Predictions of a model fitted to DFT (not first-principles results)

## a-Hf17.3Al12.9Zr6.6O55.7N7.6
ML-r²SCAN+rVV10 results
remark: a learned potential made the glass
Young modulus: 155 GPa

## amorphous Si25Ba10Se45Te20
ML-r²SCAN+rVV10 results
remark: a learned potential made the glass
Young modulus: 16.0 GPa

## Ba4CdSb3IO3 [P312, no. 149]
ML-HSE results
estimated electronic band gap: 0.90 eV

## cobalt-yttrium-iron metallic glass (55 at.% Co, 24 at.% Y and 21 at.% Fe)
ML-r²SCAN results
remark: a learned potential made the glass
ΔE_form: 0.03 eV atom⁻¹

## ordered GeTe0.5Se0.5 [R-3m, no. 166]
ML-r²SCAN results
effective mass of a hole (m*_h): 0.120 m_e

## Bi3AlS6 [P21/c, no. 14]
ML-r²SCAN results
estimated electronic band gap: 1.72 eV

## ordered Mg0.5Zn0.5S [Pna21, no. 33]
ML-r²SCAN results
incompressibility: 68 GPa

## AlDyO2Cl2 [P21/m, no. 11]
ML-r²SCAN+rVV10 results
remark: 4f levels left out
estimated electronic band gap: 5.59 eV